Estimates, from a fitted model

For each compound: ML-estimated mean atomic volume [Å³]; ML-estimated formation enthalpy [eV/at.]
TlC₃Cl₉: 24.9 -0.39
Si₂Ni₅Pd₉: 13.31 -0.29
monoclinic Ba₆Si₇Se₂₀ (C2/c): 29.1 -1.37
Li₃CeCl₆: 21.8 -2.35
Fe₂BP₃O₁₁.₅S₀.₅: 11.58 -2.24
cubic ZrRu₃ (Pm-3m): 15.22 -0.30
CrNiP₂O₇: 11.01 -2.28
H12CoN3F6: 8.30 -1.19